# Machine-learning estimates for real and hypothetical materials

When the S_i defect in Ag3PS4 [Pmn21, No. 31] (growth conditions most conducive to defect formation) is calculated with ML-r2SCAN with HSE06 band edges (remark: further charges may be stable), the E_form (EF at midgap) is 1.19 eV. We ran an ML model of a learned potential on amorphous Ta56Si39Mg5 oxynitride with 31% N and found that its density is 5.64 g/cc. When SrPt4Ga12 [Im-3] is calculated with ML-r2SCAN, the intrinsic resistivity at 300 K is 47 uOhm cm. We ran ML-r2SCAN+rVV10 on SrRuO3 (010) [Pnma] on Ca (100) [Fm-3m] (remark: this method failed a lab check) and found that its work of separation is 4.80 J/m^2. When Mg4Sb2O9 [P-3c1] is calculated with ML-r2SCAN, the direction-averaged coefficient of linear thermal expansion (CLTE) at 300 K is 7.8 ×10⁻⁶ K⁻¹. When MnIrNbO6 [P42nm, No. 102] is calculated with ML-r2SCAN, the valence-band hole effective mass is 2.85 mₑ. We ran ML-HSE06 on AgGaPoSe [Cc] and found that its ε∞ is 9.9. When CdCN2 (11-20) [R-3m]/BeSe (100) [F-43m] is calculated with ML-r2SCAN+rVV10 with HSE06 band edges, the valence-band edge of CdCN2 above that of BeSe is -0.95 eV. When Si and Cd on each other's sites in BaCd2Si2 [I4/mmm, No. 139] (charge: 0) is calculated with ML-r2SCAN, the E_f (close antisite pair) is 0.81 eV. We ran ML-HSE06 on the Ga_In defect in Ag2InAlO4 [P-3m1, No. 164] (remark: further charges may be stable) and found that its charge-state transition level (+1/0) referenced to the VBM is 0.01 eV. When 2L-PbAs2S4 is calculated with ML-r2SCAN+rVV10 (remark: this method failed a lab check), the work of separation is 0.296 J/m^2. When NiTiB [Pnma, No. 62] is calculated with ML-r2SCAN, the intrinsic resistivity at 300 K is 54 uOhm cm. We ran ML-r2SCAN on La2AlWN5 [P-1, No. 2] (temperature: 300 K) and found that its κ_lat without phonon-isotope scattering is 4.6 W/m-K. We ran ML-r2SCAN on an YVO4(1 0 1) slab [P21/c, No. 14] and found that its ionization potential is 7.67 eV. When Ba2Pd3P [Pmm2, No. 25] is calculated with ML-r2SCAN, the plasma frequency is 2.96 eV. When BaSm2Fe2O7 [Pmc21, No. 26] is calculated with ML-r2SCAN+U (remark: 4f levels left out), the estimated band-gap energy is 2.65 eV.